ML estimates for materials that may not exist.

With ML-HSE06, we obtain for Ba<sub>2</sub>Bi<sub>2</sub>O<sub>2</sub>S<sub>3</sub> (C2/m, No. 12) a high-frequency dielectric constant of 6.74.
Calculations on Mg<sub>3</sub>Te<sub>2</sub>Se (P3m1, No. 156) with ML-r2SCAN and r2SCAN+rVV10 yield a high-frequency dielectric constant of 4.79.
With ML-r2SCAN and HSE06, we obtain for Li2CuPO4 (C2/m) a high-frequency dielectric constant of 2.84.
Calculations on TlCu<sub>3</sub>Se<sub>2</sub> (Pmn2<sub>1</sub>, No. 31) with ML-r2SCAN yield a r2SCAN high-frequency relative permittivity of 13.3.
Calculations on CsInBi<sub>2</sub>Sb<sub>2</sub> (P-1, No. 2) with ML-r2SCAN yield a high-frequency dielectric constant of 12.8.
With ML-HSE06, on the structure from r2SCAN, we obtain for NaPtAsS2 (Cmc21) an ε<sub>∞</sub> (HSE06) of 8.4.
With ML-HSE06, on the structure from r2SCAN+U, we obtain for CaMnO3 (R-3) a high-frequency dielectric constant of 4.84.
Calculations on GdAlO<sub>3</sub> (R-3c, No. 167) with ML-HSE06 yield a high-frequency dielectric constant of 4.00.
Calculations on Gd<sub>2</sub>VPO<sub>8</sub> (P1, No. 1) with ML-r2SCAN and r2SCAN+rVV10 yield a high-frequency dielectric constant of 3.86.
With ML-r2SCAN, we obtain for LiBH<sub>3</sub> (C2/m, No. 12) a r2SCAN high-frequency relative permittivity of 2.90.
Calculations on Ag<sub>8</sub>Hg<sub>3</sub>Sb<sub>2</sub>Pb<sub>3</sub>Se<sub>8</sub>S<sub>6</sub> (P-3, No. 147) with ML-r2SCAN yield a r2SCAN high-frequency relative permittivity of 11.8.
With ML-r2SCAN, we obtain for ZrV10Ru3O30 (P3112) a r2SCAN high-frequency relative permittivity of 8.4.
Calculations on MgCd3S4 (P-43m) with ML-HSE06 yield a high-frequency dielectric constant of 4.77.
Calculations on SrGeO<sub>2</sub>S (Cmcm, No. 63) with ML-HSE06, on the structure from r2SCAN yield a high-frequency dielectric constant of 3.39.
Calculations on ordered Hf<sub>0.75</sub>Ti<sub>0.25</sub>SnO<sub>3</sub> (Pm, No. 6) with ML-r2SCANh yield a high-frequency dielectric constant of 5.23.
With ML-r2SCAN, we obtain for SrNb<sub>4</sub>O<sub>11</sub> (C2/m, No. 12) a high-frequency dielectric constant of 5.13.